Estimates for ideal, clean interfaces

At the ML-r2SCAN+rVV10 level, Pd(001) deposited on C49-type HfSi2(111) (remark: this method has passed no lab check, and failed one on pairs that react) shows a work of separation of 4.43 J/m². At the ML-r2SCAN+rVV10 level, Fm-3m SrCl2(111) on P-3m1 La2O2Se(0001) shows a work of separation of 0.28 J/m².